Surrogate-model predictions

Within ML-HSE06, the B_Hf-S_O pair in monoclinic HfO2 [P21/c] is found to have a neutral binding energy of 3.03 eV.
The Ca_Si-Nb_Si complex in zircon (ZrSiO4) was studied in ML-predicted HSE06, where its binding energy for all-neutral constituents equals 3.47 eV.
Within surrogate HSE06, the Mg_Zn-Re_Zn pair in wurtzite ZnO [P63mc] is found to have a charge-neutral pair binding energy of 0.01 eV.
Sulfur replacing a nitrogen atom paired with a Sr_Ga substitution in wurtzite GaN was studied in surrogate HSE06, where its charge-conserving binding energy for S_N(+1) + Sr_Ga(0) → S_N–Sr_Ga(+1) equals 0.14 eV.
Within ML-r2SCAN, the B interstitial carrying total charge +3 in Y2O3 (bixbyite) is found to have a hopping barrier for long-range diffusion of 2.04 eV.
P on Se's site next to Ti on Zn's site in zinc-blende ZnSe [F-43m] was studied in ML-HSE06, where its pair binding energy at total charge +1 equals 1.23 eV.
Within estimated r2SCAN, interstitially diffusing P carrying total charge 0 in SiO2 (α-quartz) is found to have a migration barrier of 1.11 eV.
Within ML-HSE06, the first-neighbour pair formed by the Mn interstitial and Si on the O sublattice in β-Ga2O3 is found to have a fixed-charge binding energy (q = +4) of -0.54 eV.
Within ML-r2SCAN, yttrium migration by the vacancy mechanism in SiC [P63mc] (4H, on Si's site, paired with a vacancy of Si, charge +1) is found to have a migration barrier of 5.75 eV.
A nearest-neighbor pair of Mg in place of one Ti atom and In in place of one Ti atom in antiferrodistortive SrTiO3 was studied in ML-HSE06 (remark: shallow levels aren't counted), where its -1/-3 charge-state transition energy above the VBM equals 0.85 eV.
A nearest-neighbor pair of a Li_i interstitial and selenium substituting for silicon in silicon was studied in ML-predicted HSE06, where its fixed-charge binding energy for Se_Si(0) + Li_i(+1) + e⁻ → Se_Si–Li_i(0) equals 0.54 eV.
Within surrogate HSE06, I(O) diffusing via V(O) carrying total charge +1 in hafnon, HfSiO4 is found to have a migration energy of 4.31 eV.
P on the Al site next to interstitial Li in wurtzite AlN [P63mc] was studied in ML-HSE06, where its binding energy (positive if they attract) (P_Al(0) + Li_i(+1) → P_Al–Li_i(+1)) equals 0.75 eV.
Within surrogate r2SCAN, the +1 state of interstitial As in Al2O3 [C2/m] (θ-phase) is found to have a migration barrier of 0.4 eV.
Within ML-estimated HSE06, Re substituting for B paired with Al occupying one B site at nearest-neighbour distance in h-BN [P63/mmc] is found to have a complex binding energy, Al_B(0) + Re_B(+1) → Al_B–Re_B(+1) of 0.44 eV.
Within ML-predicted HSE06, a nearest-neighbor pair of P at an O site and F replacing an O atom in m-ZrO2 (remark: shallow levels aren't counted) is found to have a E(+2/0) − E_VBM of 2.34 eV.
One In atom in an interstitial position and a vacant Ga site on neighbouring sites in crystalline InGaZnO4, with Ga and Zn ordered in rows was studied in surrogate HSE06, where its defect-pair binding energy for v_Ga(-3) + In_i(+3) → v_Ga–In_i(0) equals 5.64 eV.
Within ML-predicted HSE06, a complex of substitutional Na on the Ga sublattice and an extra, interstitial Li atom in zinc-blende GaAs [F-43m] is found to have a binding energy (positive if they attract) (Fermi level at the valence band's top) of 0.47 eV.
Within ML-r2SCAN, migration of interstitial Ta in Ge [Fd-3m] (diamond-cubic, charge +3) is found to have a migration enthalpy of 1.54 eV.
Substitutional Sc on the C sublattice paired with an O interstitial in C [Fd-3m] was studied in estimated HSE06, where its defect-pair binding energy for Sc_C(0) + O_i(0) → Sc_C–O_i(0) equals 2.68 eV.
Within ML-estimated HSE06, a single Ti atom replacing Ge adjacent to the W_Ge substitutional defect in quartz-type GeO2 is found to have a complex binding energy with E_F at mid-gap of 0.26 eV.
One Se atom in place of a host S atom and substitutional Sc on the Mo site on neighbouring sites in bulk 2H-MoS2 was studied in ML-HSE06, where its binding energy of the complex formed via Sc_Mo(-2) + Se_S(0) → Sc_Mo–Se_S(-2) equals -0.02 eV.
Substitutional carbon on the oxygen sublattice paired with gallium replacing a copper atom in Cu2O [Pn-3m] was studied in ML-HSE06 (remark: shallow levels aren't counted), where its thermodynamic +1/0 level above the valence band equals 0.46 eV.
A selenium atom occupying a fluorine site paired with a missing fluorine atom in fluorite CaF2 was studied in estimated HSE06, where its complex binding energy for total charge +1 equals 1.03 eV.
Lithium substituting for tin beside an In_Sn substitution in rutile SnO2 was studied in estimated HSE06 (remark: shallow levels aren't counted), where its -2/-3 charge-state transition energy above the VBM equals 1.9 eV.
Within ML-HSE06, a nearest-neighbor pair of interstitial F and Cd in place of one Zr atom in HfZrO4 [Pc] (an ordered alloy) is found to have an energy lowering upon pairing, Cd_Zr(0) + F_i(0) → Cd_Zr–F_i(0) of 0.99 eV.
Hf on interstitial sites carrying total charge +1 in InP (zinc-blende) was studied in surrogate r2SCAN, where its kinetic barrier to long-range diffusion equals 1.48 eV.
The nearest-neighbour pair of Ti at a site normally held by In and As at a site normally held by Ga in In0.5Ga0.5As, with In and Ga in alternate (001) planes (the real alloy is mostly random) was studied in estimated HSE06 (remark: shallow levels aren't counted), where its ε(+3/+2) − E_V equals 0.04 eV.
Mn substituting for Si adjacent to Cu at a site normally held by Si in orthorhombic Si2N2O was studied in ML-predicted HSE06 (remark: shallow levels aren't counted), where its thermodynamic charge transition level (0/-1) from the valence band equals 1.6 eV.
A complex of the Co interstitial and one F atom in an interstitial position at nearest-neighbour separation in bixbyite In2O3 [Ia-3] was studied in ML-predicted HSE06, where its binding energy with pair and constituents neutral equals 2.25 eV.
Within estimated HSE06, Cd on the Mg sublattice next to the Al_Mg substitutional defect in B1 MgO (remark: shallow levels aren't counted) is found to have a transition level above valence band (0/-1) of 6.47 eV.
Within ML-estimated r2SCAN, Ba_i in charge state +2 in bulk 2H-WS2 is found to have a hopping barrier for long-range diffusion of 1.55 eV.